Estimates for ideal, clean interfaces

Q: What does ML-r²SCAN+rVV10 give for a Zr$_3$AlN(001) (Cmcm)/Pd$_4$Se(100) (P-42$_1$c) junction?
A: The ideal work of separation is 4.72 J/m^2.

Task: estimate the ML-r²SCAN+rVV10 result for P63/mmc SrAgP(0001) on R-3 MgTiO3(0001).
Answer: ideal work of separation 1.52 J/m^2

Q: What does ML-r²SCAN+rVV10 give for an YRh$_2$(110) (Fd-3m)/TaAs(001) (I4$_1$md) junction?
A: The ideal work of separation is 4.47 J/m^2.

Task: estimate the ML-r²SCAN+rVV10 result for a Ca(110) (Fm-3m)/CeO$_2$(111) (Fm-3m) junction (remark: this method failed a lab check: work of separation).
Answer: ideal work of separation 1.89 J/m^2

Q: What does ML-r²SCAN+rVV10 give for a LiTl(100) (Pm-3m)/NbGe$_2$(10-11) (P6$_2$22) junction?
A: The ideal work of separation is 1.63 J/m^2.

Task: estimate the ML-r²SCAN+rVV10 result for a LaZn$_5$(10-10) (P6/mmm)/Hf(0001) (P6$_3$/mmc) junction.
Answer: ideal work of separation 3.11 J/m^2

Q: What does ML-r²SCAN+rVV10 give for a TaN(10-10) (P-6m2)/Cu$_2$CdGeSe$_4$(001) (I-42m) junction (remark: this method failed a lab check: work of separation)?
A: The ideal work of separation is 0.63 J/m^2.

Q: What does ML-r²SCAN+rVV10 give for a TiO$_2$(112) (I4$_1$/amd)/CaCN$_2$(01-12) (R-3m) junction?
A: The ideal work of separation is 0.69 J/m^2.

Q: What does ML-r²SCAN+rVV10 give for a RbN$_3$(001) (I4/mcm)/SrS(100) (Fm-3m) junction?
A: The ideal work of separation is 0.46 J/m^2.

Q: What does ML-r²SCAN+rVV10 give for I-42m Cu2CdSnTe4(001) on Pa-3 RuTe2(110)?
A: The ideal work of separation is 0.58 J/m^2.

Task: estimate the ML-r²SCAN+rVV10 result for the NbSi$_2$(0001) (C40 type)–Ta(110) interface (remark: this method has passed no lab check, and failed one on pairs that react).
Answer: ideal work of separation 4.97 J/m^2

Q: What does ML-r²SCAN+rVV10 give for a Ta$_5$B$_6$(010) (Cmmm)/Zr$_3$AlN(001) (Cmcm) junction?
A: The ideal work of separation is 4.04 J/m^2.

Task: estimate the ML-r²SCAN+rVV10 result for Fm-3m Al(100) on Im-3m K(110).
Answer: ideal work of separation 0.77 J/m^2

Q: What does ML-r²SCAN+rVV10 give for a TiSe(10-10) (P6$_3$/mmc)/ScSi(111) (Cmcm) junction?
A: The ideal work of separation is 1.33 J/m^2.

Task: estimate the ML-r²SCAN+rVV10 result for an YPtSb(100) (F-43m)/SnO$_2$(100) (P4$_2$/mnm) junction.
Answer: ideal work of separation 1.76 J/m^2

Task: estimate the ML-r²SCAN+rVV10 result for a PtSi(101) (Pnma)/Ni$_2$Si(101) (Pnma) junction.
Answer: ideal work of separation 3.57 J/m^2

Q: What does ML-r²SCAN+rVV10 give for a CrB$_4$(101) (Pnnm)/V$_3$B$_2$(201) (P4/mbm) junction?
A: The ideal work of separation is 4.43 J/m^2.

Q: What does ML-r²SCAN+rVV10 give for a HfRu(110) (Pm-3m)/PbTe(100) (Fm-3m) junction (remark: this method failed a lab check: work of separation)?
A: The ideal work of separation is 1.84 J/m^2.

Q: What does ML-r²SCAN+rVV10 give for Sc(0001) on WSi2(110) (molybdenum disilicide structure) (remark: this method has passed no lab check, and failed one on pairs that react)?
A: The ideal work of separation is 3.73 J/m^2.

Task: estimate the ML-r²SCAN+rVV10 result for an Y$_2$Si$_2$O$_7$(110) (C2/m)/InSe(0001) (P6$_3$/mmc) junction.
Answer: ideal work of separation 0.4 J/m^2

Task: estimate the ML-r²SCAN+rVV10 result for a Ti(0001) (P6$_3$/mmc)/YbSi$_2$(10-11) (P6/mmm) junction.
Answer: ideal work of separation 3.32 J/m^2

Q: What does ML-r²SCAN+rVV10 give for the WO$_3$(−101) (monoclinic tungsten trioxide type)–Rh(111) interface (remark: this method failed a lab check: a work of adhesion's change between two substrates)?
A: The ideal work of separation is 0.78 J/m^2.

Task: estimate the ML-r²SCAN+rVV10 result for the MgTiO$_3$(0001) (ilmenite type)–TiAl(101) interface (remark: this method failed a lab check: a work of adhesion's change between two substrates).
Answer: ideal work of separation 1.72 J/m^2

Q: What does ML-r²SCAN+rVV10 give for a VB$_2$(10-12) (P6/mmm)/TaN(10-10) (P-62m) junction?
A: The ideal work of separation is 3.93 J/m^2.